{"compound": "tetragonal Ga₁₂In₆Mn₃Sc₄Hf₂", "space_group": "P4/mmm, tetragonal", "method": "ML-r²SCAN", "shear modulus [GPa]": 47.6}